Approximate values: calculated results with some random noise added.

In this work, the segregation energy from bulk InP for N in place of As or P at the interface of In0.5Al0.5As on InP(001) (1.43×10¹⁴ per cm²) at the approximate r²SCAN level is about -0.3 eV.
Applied to Cu as an interstitial at the interface of In0.5Al0.5As on InP(001) (1.43×10¹⁴ per cm²), approximate HSE06 gives the segregation energy from bulk In0.5Al0.5As as about 0.0 eV.
Approximate HSE06 predicts the metastable transition level ε(0/-) measured from the VBM for Hf on Zr's site next to Mg on Zr's site in monoclinic ZrO2 (P21/c) to be about 1.88 eV.
For Zn on Si's site next to interstitial H in diamond cubic Si (Fd-3m), the pair binding energy for neutral pair from neutral constituents (positive if bound) expected from approximate HSE06 is 1.90 eV.
With approximate r²SCAN, the minimum segregation energy for Sc in the Ni matrix (T = 850 K) is about -1.4 eV.
Within approximate r2SCAN+rVV10, the work of separation for TaN-ended ε-TaN-type TaN (11−21) covered by NiAl (110) comes to 3.32 J/m².
Within the approximate HSE06 approximation, the transition level ε(0/2-) measured from the VBM for the complex formed by Al at the Hf position and Al at the Zr position in HfZrO4 (Pc, an ordered alloy) (remark: the host may rearrange around Al_Hf–Al_Zr(0)) takes the value about 1.6 eV.
Approximate r²SCAN puts the Gibbs energy of GB segregation for S in the Pd matrix (T = 700 K) at -1.3 eV.
We report the approximate HSE06 (Ansatz, on a learned potential's structure, coarse mesh) mean segregation energy ΔE_seg per point defect for a Σ11(332) grain boundary in Rh, second form, with C in hole 1 and H in hole 2 and S for its roomy atom and C for its tight atom as about -0.12 eV.
In approximate r2SCAN (Ansatz, unrelaxed, k points: 4), the bulk-to-site segregation energy associated with As for Si in the film (site 9, with 6 Ti and 3 Si as neighbours) at a contact of amorphous Ti0.50Si0.50 on Si, sample 1 is -0.54 eV.
